SrSn3O4 (P-62c) by ML-r²SCAN shifted to the HSE06 gap → Abbe number 8.6
amorphous Si44Mn41Ti15 oxynitride with 18% N by ML-r²SCAN with HSE06's shift (remark: a learned potential made the glass; this method failed a lab check) → refractive index at 633 nm 1.931
Al₉CrFe₅Mo₄Pd₁₅ (P2/m) by ML-DFT-r2SCAN → Debye temperature 380 K
sodium lanthanum oxide (NaLaO₂) (I4₁/amd) by ML-DFT-r2SCAN → hole polaron binding 318 meV
Rb₃BaH₅ (Fm-3m), evaluated at temperature T = 300 K by ML-DFT-r2SCAN → median free path (heat carriers) 18.3 nm
SnNb₂O₇ (Pa-3), Hᵢ, growth conditions most conducive to defect formation by ML-r²SCAN with HSE06 band edges (remark: further charges may be stable) → formation energy with Fermi level at valence band top (charge -1) 5.86 eV
MgSn3(P2O7)2 (P21/c), at 300 K by ML-r²SCAN+U → four phonon percent of heat carrying phonons scattering 17.3
CeBi2O4Br (P4/mmm) by ML-DFT-r2SCAN → vibrational free energy (1000 K) -347 meV/atom
Ca4MgIr2Cu (P-6m2) by ML-r²SCAN+rVV10 → reflectance (650 nm) 47.6 %
CaMgSn2Se2O2 (P43212) by ML-r²SCAN and HSE06 → highest polar longitudinal frequency 572 cm-1
AgIrPdGa (I-4m2) by ML-DFT-r2SCAN → interband ε2 (3 eV) 11.9
ReMnN₂ (P2₁/c) by ML-DFT-r2SCAN → lead of parallel spins over the best other order -159 meV per magnetic atom
BaMoS₁₄O₂ (P1) by ML-r²SCAN+rVV10 → Debye temperature of the mean phonon frequency 510 K
Sr₂Zn₂O₂SeS (P3m1), Li_Zn, growth conditions most conducive to defect formation by ML-r²SCAN with HSE06 band edges (remark: further charges may be stable) → formation energy with Fermi level at valence band top (charge -1) 1.78 eV
CaMn₂F₆ (P-31m) by ML-r²SCAN+U → hole mass (in the ab plane) 11.2 m_e
Sr₂NbRh₄Ge₃ (Immm) by ML-DFT-r2SCAN → unscreened plasma energy of free electrons 2.61 eV
film of tetragonal Sr₂Nb₅O₉(001) on monoclinic BaBiO₃(10-1) by ML-r²SCAN+rVV10 with HSE06 band edges (remark: this method failed a lab check) → hole barrier 0.78 eV
bixbyite Dy₂O₃(110)/tetragonal AlInP₂(100) [zincblende (110)] stack, coincidence cell 4 by ML-r²SCAN+rVV10 with HSE06 band edges (remark: 4f levels left out) → conduction offset (film less substrate) 0.78 eV
Zr₁₆AsO₃₁ (P1) by ML-r²SCAN+U → longitudinal sound speed 7.08 km/s
YIr₂Mg₃ (Cmcm) by ML-DFT-r2SCAN → mean sound speed 2.39 km/s
CaAlCl₅ (P6₃mc) by ML-r²SCAN+rVV10 shifted to the HSE06 gap → onset of direct absorption at 10 per μm 7.46 eV
rhombohedral CuGaO₂(11-20)/cubic C(111) interface by ML-r²SCAN+rVV10 → interface dipole -1.74 eV
Ru₂Si/6H-SiC(0001) stack by ML-r²SCAN with HSE06 band edges (remark: this method failed a lab check) → hole barrier 1.70 eV
NaOsF₆ (R-3), evaluated at temperature T = 300 K by ML-DFT-r2SCAN → median free path (heat carriers) 8.2 nm